Estimated by a model fitted to DFT

hexagonal Zr3Al3C5(0001)/hexagonal Pt2B(10-10) interface
functional: surrogate r2SCAN+rVV10
ideal work of separation: 3.4 J/m^2

I-42d CuInS2(101) on P-3m1 CaMg2N2(10-11)
functional: surrogate r2SCAN+rVV10
ideal work of separation: 0.9 J/m^2

La(001) on NbN(001) (rock salt structure)
functional: surrogate r2SCAN+rVV10
remark: this method has passed no lab check, and failed one on pairs that react
ideal work of separation: 2 J/m^2

rhombohedral MoS2(0001)/hexagonal K3Bi(10-10) interface
functional: surrogate r2SCAN+rVV10
ideal work of separation: 0.3 J/m^2

hexagonal Ti(10-10)/cubic V3Sb(110) interface
functional: surrogate r2SCAN+rVV10
ideal work of separation: 5 J/m^2

orthorhombic HfSi2(010)/SiO2(001) (P4_12_12) interface
functional: surrogate r2SCAN+rVV10
remark: this method failed a lab check: work of separation
ideal work of separation: 3 J/m^2

orthorhombic SrCaGe(001)/orthorhombic Sr2Ge(010) interface
functional: surrogate r2SCAN+rVV10
ideal work of separation: 1 J/m^2

Fe(110)/SrSnO3(001)
functional: surrogate r2SCAN+rVV10
remark: this method failed a lab check: a work of adhesion's change between two substrates
ideal work of separation: 2.5 J/m^2